Machine-learning estimates, not calculations

a Cd(0001) coating on rock salt-type ZrC(110) was studied in estimated r²SCAN+rVV10 (remark: this method has passed no lab check, and failed one on pairs that react), where its work of separation (WoS) equals 2.32 J/m^2.
P-3m1 HfS2(0001) on Pa-3 ZnSe2(100) was studied in estimated r²SCAN+rVV10, where its work of interfacial separation equals 0.27 J/m^2.
NiAl(111)/IrGe(001) was studied in estimated r²SCAN+rVV10, where its work of interfacial separation equals 3.25 J/m^2.
Within estimated r²SCAN+rVV10, P-62m Pd2Ge(10-10) on P63/mmc V2AlC(0001) is found to have a work of interfacial separation of 4.22 J/m^2.
Within estimated r²SCAN+rVV10, TiB(101)/PrBr3(10-10) (remark: this method failed a lab check: work of separation) is found to have a work of interfacial separation of 1.2 J/m^2.
Within estimated r²SCAN+rVV10, Pm-3m MgAg(111) on Pm-3m MgAu(111) is found to have a work of interfacial separation of 2.7 J/m^2.
Within estimated r²SCAN+rVV10, P63/mmc Pt2Si3(10-10) on Fm-3m TiN(100) is found to have a work of interfacial separation of 1.55 J/m^2.
ThGe(100)/CsPbF3(100) was studied in estimated r²SCAN+rVV10 (remark: this method failed a lab check: work of separation), where its work of interfacial separation equals 1.03 J/m^2.
Within estimated r²SCAN+rVV10, Pt2Si(112)/Rb2PtCl6(110) (remark: this method failed a lab check: work of separation) is found to have a work of interfacial separation of 0.55 J/m^2.
Within estimated r²SCAN+rVV10, CuS2(110)/ScPt3(100) is found to have a work of interfacial separation of 2.88 J/m^2.
Im-3m K(111) on P4/mmm NbIr(101) was studied in estimated r²SCAN+rVV10, where its work of interfacial separation equals 1.11 J/m^2.
Im-3m Ta(110) on Fm-3m NaF(100) was studied in estimated r²SCAN+rVV10 (remark: this method failed a lab check: work of separation), where its work of interfacial separation equals 0.48 J/m^2.